Estimated by a model fitted to DFT

With ML-estimated HSE06, we obtain for Al on Sn's site next to Lu on Sn's site in rutile SnO2 (remark: shallow levels aren't counted) a position of the +1/0 level above the VBM of 0.36 eV.
Calculations on a nearest-neighbor pair of an Y_In substitution and K on the In site in bixbyite In2O3 with ML-predicted HSE06 (remark: shallow levels aren't counted) yield a transition level above valence band (-1/-2) of 1.1 eV.
Calculations on the 1NN complex of Mn at a site normally held by Ga with one Y atom in place of a host Ga atom in wurtzite GaN with ML-estimated HSE06 (remark: shallow levels aren't counted) yield a +2/+1 level, VBM-referenced of 0.39 eV.
Calculations on Ga on Hf's site next to interstitial N in hafnon (HfSiO4) with surrogate HSE06 (remark: shallow levels aren't counted) yield a thermodynamic charge transition level (-2/-3) from the valence band of 5.48 eV.
Calculations on a complex of substitutional Br on the O sublattice and Si at a Hf site in monoclinic HfO2 with surrogate HSE06 (remark: shallow levels aren't counted) yield a -1/-2 level relative to the VBM of 5.63 eV.
Calculations on the Re_Si-Na_i pair in silicon with estimated HSE06 (remark: shallow levels aren't counted) yield a transition level above valence band (+3/+2) of 0.04 eV.
Calculations on the W_Al-V_Al pair in wurtzite AlN with estimated HSE06 (remark: shallow levels aren't counted) yield a ε(+1/0) above the valence band maximum of 1.87 eV.
With ML-estimated HSE06, we obtain for the first-neighbour pair formed by the Sb-on-Si substitution and the Sn-on-C substitution in 3C-SiC (F-43m) (remark: shallow levels aren't counted) a E(+2/+1) − E_VBM of 0.31 eV.